compound, symmetry, case, theory, surface energy γ [J/m²]
AuVTe3, R-3, (0001) surface, ML-r2SCAN+rVV10, 0.28
CdY4P4S(10-11) surface, "R3m, #160", -, ML-r2SCAN+rVV10, 1.23
Nb10Sn2Pd3Se30, Cmcm, (100) surface, ML-r2SCAN+rVV10, 0.17
RuSn(10-10) surface, "P63/mmc, #194", -, ML-DFT (PBEsol), 1.43
CsMg4B3N6(104) surface, "P-1, #2", -, ML-DFT (r2SCAN), 0.76
TlY(GdO3)2(10-17) surface, "R-3, #148", -, ML-DFT (r2SCAN), 1.02
(Ga4H4N2)(Ga2I2), "P-1, #2", (23-1) facet, ML-r2SCAN+rVV10, 0.32
Cr2Re(112) surface, "I4/mmm, #139", -, ML-DFT (r2SCAN), 3.24